# Properties predicted by machine learning for real and hypothetical materials (not calculations)

monoclinic Mg2NbCdRuO8 [Cc, no. 9] by ML-DFT-r2SCAN → vibrational free energy (600 K) -41 meV/atom
cubic BiPtS [P2_13, no. 198] by ML-DFT-r2SCAN → vibrational free energy (600 K) -190 meV/atom
RbCaIrH6 [P1] by ML-DFT-r2SCAN → vibrational free energy (600 K) 50 meV/atom
hexagonal NdPt5 [P6/mmm, no. 191] by ML-DFT-r2SCAN → vibrational free energy (600 K) -221 meV/atom
Ca4SrTe5 [R-3m] by ML-r2SCAN+rVV10 → vibrational free energy (600 K) -206 meV/atom
Gd2W3O12 [Imm2] by ML-DFT-r2SCAN → vibrational free energy (600 K) -61 meV/atom
monoclinic AgSn2Br5 [C2/c, no. 15] by ML-r2SCAN+rVV10 → vibrational free energy (600 K) -276 meV/atom
Ag3Cl8 [P21/c] by ML-DFT-r2SCAN → vibrational free energy (600 K) -193 meV/atom